Predictions of a model fitted to DFT for real and hypothetical materials (not calculations).

Calculations on carbon at the phosphorus position in monoclinic CaZnSi2As3P (space group P21/c) with ML-DD-RSH-CAM (remark: further charges may be stable) yield an acceptor ionization energy (0/-) of 0.0 eV.